Ir(001) on BaSO4(100) (baryte structure) by ML-r2SCAN+rVV10 (remark: this method failed a lab check) → interfacial cleavage energy 0.70 J m-2
Al3Sc(111) on YB6(111) (calcium hexaboride structure) by ML-r2SCAN+rVV10 (remark: this method failed a lab check) → interfacial cleavage energy 1.78 J m-2
Ag(001) on SrMoO4(112) (scheelite structure) by ML-r2SCAN+rVV10 (remark: this method failed a lab check) → interfacial cleavage energy 0.59 J m-2
Al(111) deposited on LiYF4(101) (scheelite structure) by ML-r2SCAN+rVV10 (remark: this method failed a lab check) → interfacial cleavage energy 0.36 J m-2
Co(0001) deposited on ThO2(110) (fluorite structure) by ML-r2SCAN+rVV10 (remark: this method failed a lab check) → interfacial cleavage energy 1.20 J m-2
Ga(010) deposited on BaO-terminated BaSnO3(001) (cubic perovskite structure) by ML-r2SCAN+rVV10 (remark: this method failed a lab check) → interfacial cleavage energy 0.82 J m-2
Sr(001) deposited on KBr(110) (rock salt structure) by ML-r2SCAN+rVV10 (remark: this method failed a lab check) → interfacial cleavage energy 0.30 J m-2
Cu(111) deposited on LaGaO3(010) (orthorhombic perovskite structure) by ML-r2SCAN+rVV10 (remark: this method failed a lab check) → interfacial cleavage energy 1.93 J m-2